Surrogate-model predictions

| compound | method | remark | result |
|---|---|---|---|
| Pm-3n V3Ge(110) on P-43m Cu3NbS4(110) | ML-predicted r2SCAN+rVV10 | this method failed a lab check: work of separation | interface separation energy 3.1 J/m2 |
| ScSe (100) deposited on Zr5Al3C (10-10) | ML-predicted r2SCAN+rVV10 | - | interface separation energy 1.5 J/m2 |
| Cu2CdSiSe4 (010) deposited on NaYS2 (0001) | ML-predicted r2SCAN+rVV10 | - | interface separation energy 0.4 J/m2 |
| Fd-3m LiGa(110) on P63/mmc Cr2AlC(0001) | ML-predicted r2SCAN+rVV10 | - | interface separation energy 3.2 J/m2 |
| Pd7Se4 (010) deposited on TiGa3 (101) | ML-predicted r2SCAN+rVV10 | - | interface separation energy 3 J/m2 |
| I41/amd TiO2(101) on Pnnm FeAs2(010) | ML-predicted r2SCAN+rVV10 | - | interface separation energy 0.6 J/m2 |
| Ti6O (10-10) deposited on CaTi2O4 (010) | ML-predicted r2SCAN+rVV10 | - | interface separation energy 2.8 J/m2 |
| Al (100) deposited on PtIn2 (111) | ML-predicted r2SCAN+rVV10 | - | interface separation energy 1.5 J/m2 |
| Fm-3m Pt(111) on Pm-3m ScPt3(111) | ML-predicted r2SCAN+rVV10 | - | interface separation energy 4.5 J/m2 |
| CoAl (100) deposited on TiSi2 (111) (Fddd) | ML-predicted r2SCAN+rVV10 | - | interface separation energy 5.4 J/m2 |
| Ga4GeO8 (001) deposited on Cu2SiS3 (010) | ML-predicted r2SCAN+rVV10 | - | interface separation energy 0.9 J/m2 |
| wurtzite-structured AlN (10−10) covered by Re (0001) | ML-predicted r2SCAN+rVV10 | this method failed its lab check | work of interfacial separation per unit area 2.8 J/m2 |
| Rh (110) deposited on CuAlS2 (110) | ML-predicted r2SCAN+rVV10 | this method failed a lab check: work of separation | interface separation energy 2.3 J/m2 |
| Hf5Ge3 (10-10) deposited on CdZnTe2 (100) [zincblende (110)] | ML-predicted r2SCAN+rVV10 | this method failed a lab check: work of separation | interface separation energy 1.9 J/m2 |
| I-42d CuInS2(110) on Pnma CaZrO3(100) | ML-predicted r2SCAN+rVV10 | - | interface separation energy 1.1 J/m2 |
| P63/mmc MnAs(10-10) on Fd-3m TiW(111) [bcc (111)] | ML-predicted r2SCAN+rVV10 | - | interface separation energy 3.5 J/m2 |
| Na(110) on PbWO4(001) (scheelite structure) | ML-predicted r2SCAN+rVV10 | this method failed a lab check: a work of adhesion's change between two substrates | work of interfacial separation per unit area 0.8 J/m2 |
| LiTl (110) deposited on Fe (110) | ML-predicted r2SCAN+rVV10 | - | interface separation energy 2.3 J/m2 |
| WC (11-20) deposited on hexagonal Si3N4 (10-10) | ML-predicted r2SCAN+rVV10 | this method failed a lab check: work of separation | interface separation energy 3.2 J/m2 |
| SrTe (100) deposited on GaF3 (10-14) | ML-predicted r2SCAN+rVV10 | - | interface separation energy 0.8 J/m2 |
| FeSi-structured RhSi (110) covered by Ce (111) | ML-predicted r2SCAN+rVV10 | this method has passed no lab check, and failed one on pairs that react | work of interfacial separation per unit area 3.1 J/m2 |
| SrZnO2 (100) deposited on TiS2 (0001) | ML-predicted r2SCAN+rVV10 | - | interface separation energy 0.4 J/m2 |
| PdCoO2 (01-12) deposited on Ca (110) | ML-predicted r2SCAN+rVV10 | - | interface separation energy 2.8 J/m2 |
| Y-ended aluminium diboride-structured YB2 (11−21) covered by CoAl (110) | ML-predicted r2SCAN+rVV10 | this method has passed no lab check, and failed one on pairs that react | work of interfacial separation per unit area 1.9 J/m2 |